Rough figures, taken from calculations and perturbed at random.

When interstitial C diffusion in bulk 2H-WS2 (q=0) is treated with approximate HSE06 hybrid DFT, the migration barrier in the (0 0 1) plane is about 3.01 eV.
The approximate r2SCAN meta-GGA minimum computed energy of the pair at 4.6 Å relative to the pair at its shortest separation (total charge -1) for a F dopant on an O site adjacent to a C dopant on an O site (F_O–C_O) in ordered Hf0.5Zr0.5O2 (Pc, monoclinic, ordered alloy structure) is 0.17 eV.
As for C on As's site next to a vacancy of Al in zinc-blende AlAs (F-43m) (remark: C_As–v_Al can rearrange into a lower defect), the transition level ε(−1/−2) measured from the VBM with approximate HSE06 hybrid DFT comes out at 0.64 eV.
The entry for the MoSi2N4/HfNI vdW heterojunction records the approximate r2SCAN+rVV10 with HSE06 band edges band offset CBM(MoSi2N4) − CBM(HfNI) as about 0.40 eV.
The approximate HSE06 hybrid DFT data give the metastable transition level ε(+1/0) measured from the VBM for a missing Y atom adjacent to a missing O atom (V_Y–V_O) in bixbyite Y2O3 as 0.73 eV.
The approximate r2SCAN+rVV10 with HSE06 band edges data give the band offset CBM(HfSSe) − CBM(MoS2) for HfSSe on MoS2 as -0.4 eV.
Approximate r2SCAN+rVV10 with HSE06 band edges band offset CBM(SnS2) − CBM(In2Se3-oct) for the SnS2/In2Se3-oct vdW heterojunction: about 0.3 eV.
The approximate r2SCAN meta-GGA functional places the change in the band offsets of Al0.25Ga0.75N relative to GaN for Mn_Al or Mn_Ga at the Al0.25Ga0.75N/GaN(0001) interface (incorporated dose: 2.85x10^14 at/cm2) at about 0.13 eV.
We consider Ga in place of Ge or Si at the interface of Ge on Si(001) (1.69×10¹⁴ per cm²), for which the approximate r2SCAN meta-GGA total energy with the impurity replacing Si in the first atomic layer of Si minus that with it at the main interface site is about 0.19 eV.
Method: approximate r2SCAN meta-GGA; property: upper bound for the barrier height of long-range 3-D migration; structure: vacancy-mediated Se diffusion on the S sublattice in bulk 2H-MoS2 (q=0) (remark: At the highest saddle the closed shell isn't the lowest electronic state; If the spin changes on the way, to 2 unpaired electrons, the barrier in r2SCAN could be as low as 2.49 eV; If the spin changes on the way, to 2 unpaired electrons, the barrier in HSE06 could be as low as 2.41 eV); value: 5.0 eV.
The approximate r2SCAN meta-GGA rigid work of separation for a largely disordered HfNi electrode on amorphous HfO2 (remark: a learned potential made the glass) is about 4.53 J m⁻².
We consider a missing O atom adjacent to a C dopant on an O site (V_O–C_O) in beta-Ga2O3, for which the approximate HSE06 hybrid DFT metastable transition level ε(+2/+1) measured down from the CBM is about 0.55 eV.
Result for Gd2O3(110)/RbCaF3(110) (remark: 4f levels left out), approximate r2SCAN+rVV10 with HSE06 band edges level, band offset CBM(Gd2O3) − CBM(RbCaF3): -0.45 eV.
The n-type SBH for ZrSi/InAlAs2(110) (remark: this method failed a lab check: a barrier's change between two contacts on one III–V crystal; this method failed a lab check: a barrier's change between two nitrides or other such compounds on Si or Ge), according to approximate r2SCAN with HSE06 band edges, is 0.46 eV.
We consider Ba on Hf's site next to In on Hf's site in monoclinic HfO2 (P21/c) (remark: the host may rearrange around Ba_Hf–In_Hf(0); the host may rearrange around Ba_Hf(0)), for which the approximate HSE06 hybrid DFT binding energy of the complex (positive if bound) for neutral defects is about 1.24 eV.
For Te in place of As or P at the interface of In0.5Ga0.5As on InP(001) (1.43×10¹⁴ per cm²), approximate HSE06 hybrid DFT gives the segregation energy E_seg from the In0.5Ga0.5As interior as about 0.0 eV.
For the band offset CBM(GaAs) − CBM(In0.25Ga0.75As) of the junction between Ga0.75In0.25As and GaAs, pseudomorphic on Al0.4375Ga0.5625As(001), approximate HSE06 with spin–orbit coupling yields 0.30 eV.
